Learned estimates of DFT results for real and hypothetical materials

When Zn2SiO5 (Imm2) is calculated with ML-HSE06, the predicted band-gap energy is 4.5 eV.
When Al6MnY4N8 (P63/m) is calculated with ML-r²SCAN, the ρ(300 K) is 61 micro-ohm cm.
When the LaInO3/LaGa0.5In0.5O3 heterojunction, strained to BaSn0.5Ti0.5O3 (001) is calculated with an ML model of a dielectric-dependent hybrid + SOC (remark: this method failed a lab check), the valence band lineup (LaInO3 measured from LaGa0.5In0.5O3) is 0.2 eV.
We ran ML-HSE06 on RaThPO4N (P21/c) and found that its predicted band-gap energy is 5.3 eV.
We ran ML-r²SCAN on a crystalline HfWC2/a-HfSiO4 gate stack (remark: a learned potential made the glass; this method failed a lab check) and found that its metal gate effective work function is 4.3 eV.
When NiTh2Te6 (Pm) is calculated with ML-PBEsol + SOC, the ρ(300 K) is 84 micro-ohm cm.
We ran ML-r2SCAN+U on Cd3Ca2O8 (C2/m) and found that its predicted band-gap energy is 1.4 eV.
When Nb2Mg5Sr5N10 (I4/mmm) is calculated with ML-r²SCAN, the direction-averaged phonon thermal conductivity of the isotopically pure crystal at 300 K from the Boltzmann transport equation with r2SCAN is 4 W m⁻¹ K⁻¹.
When a Te atom occupying an As lattice site (Te_As) in Sr3Si2As4 (C2/c) (at the chemical potential limit most favorable to the defect) is calculated with ML-r2SCAN+rVV10 with HSE06 band edges (remark: further charges may be stable), the formation energy with the Fermi level at midgap is 0.8 eV.
We ran ML-HSE06 on Mg6Si2O (P4/mmm) and found that its predicted band-gap energy is 0.0 eV.
When VPbLiO4 (P21/m) is calculated with ML-HSE06, the predicted band-gap energy is 4.3 eV.
We ran ML-r²SCAN on ZnPd6Cr (P4/mmm) and found that its modulus of elasticity in shear is 51 GPa.